Estimates, from a fitted model

# ML-estimated Debye temperature [K]; ML-estimated thermal conductivity [W/m·K]; ML-estimated heat of formation [eV/at.]
NdMnGe3 282 6.3 -0.54
Ni5Si 453 26.7 -0.32
Tl3Cl7 118 0.61 -0.9
Bi2EuZn2 168 2.30 -0.47
Pr3Tc2Sb6Ru6 255 6.7 -0.52
TlMn2S2 (I4/mmm, No. 139) 200 2.20 -0.79
CoPPt4 232 13.6 -0.30
Mg0.52Y0.48 299 19.1 -0.13
SbS 202 1.44 -0.27
PrNi4P12 529 7.7 -0.53
Mg0.6La0.4 (P63/mmc) 244 10.3 -0.15
Ni0.25TiO0.6Se1.4 269 1.29 -1.6
Zn2NiAu 255 89 -0.27
CaAu2F8 187 1.18 -2.0
Sr3P2 (strontium phosphide) 264 1.77 -1.2
Hf5Cd4 234 21.1 -0.15